Estimated by a model fitted to DFT

4H-SiC, magnesium substitutional on silicon complexed with a bismuth substitutional on silicon by ML-HSE → binding energy for Bi_Si⁺ + Mg_Si⁻ → (Bi_Si-Mg_Si)⁰ (positive if bound) 0.61 eV